Rough figures, taken from calculations and perturbed at random.

With approximate r²SCAN+rVV10 with HSE06 band edges, the valence offset (film less substrate) for InAs (110) grown on tetragonal HfO<sub>2</sub> (100) is 2.52 eV.
Density functional theory with approximate r2SCAN puts the unrelaxed work of separation for a-HfO<sub>2</sub> covered by crystalline W<sub>3</sub>Ag, with 7 interfacial O atoms per nm² (remark: a learned potential made the glass) at about 2.46 J/m².
The approximate PBE0 number for the transition level above valence band (0/-1) of Mg on Hf's site next to Mg on Hf's site in monoclinic HfO2 (P21/c) (remark: the host may rearrange around Mg_Hf–Mg_Hf(0); the host may rearrange around Mg_Hf–Mg_Hf(-1)) is 1.2 eV.
The approximate HSE06 value of the transition level below conduction band (+2/+1) for a complex of a N dopant on an O site and a N dopant on an O site in quartz (silica) (P3<sub>2</sub>21) (remark: the host may rearrange around N_O–N_O(+2)) is about 6.94 eV.
In this work, the binding energy (positive if they attract) (between neutral defects) for a complex of the H interstitial and a Si monovacancy in sinoite (disilicon dinitride oxide) (remark: the host may rearrange around v_Si–H_i(0); v_Si–H_i(0) may not be converged; v_Si can rearrange into a lower defect) at the approximate HSE06 level is 4.8 eV.
The approximate r2SCAN value of the segregation energy (from the interior of GaAs) for N_As at the In<sub>0.25</sub>Ga<sub>0.75</sub>As/GaAs(001) interface (areal density 1.56 × 10¹⁴ cm⁻²) is -0.2 eV.
Property: transition level above valence band (+1/0); system: a complex of a Be monovacancy and a F dopant on an O site in alpha-beryllium oxide; approximate PBE0 value: about 1.3 eV.
The value we adopt for the approximate r²SCAN+rVV10 work of separation of BaWO<sub>4</sub> (001)/cubic LaAlO<sub>3</sub> (110) is about 1.1 J/m².
Going by approximate r²SCAN with HSE06 band edges, the hole barrier for the interface between ZrOs and ZnO (0001) (remark: this method failed its lab check) should be about 2.8 eV.
Method: approximate r²SCAN+rVV10 with HSE06 band edges; property: hole barrier from the lower sheet into the upper; structure: a TeO<sub>2</sub>/BiOI van der Waals heterostructure (remark: this method failed a lab check: barrier for holes); value: about -0.70 eV.
In the case of In0.4375Ga0.5625As0.6875P0.3125/In0.4375Ga0.5625As0.8125P0.1875 on InAs0.0625P0.9375(001), the electron barrier from the first layer into the second from approximate HSE06 + SOC is about -0.06 eV.
With approximate HSE06, the transition level above valence band (-1/-2) for F on O's site next to W on Hf's site in HfZrO4 (Pc, an ordered alloy) (remark: some electrons of F_O–W_Hf(-2) may be the host's own) is about 4.9 eV.
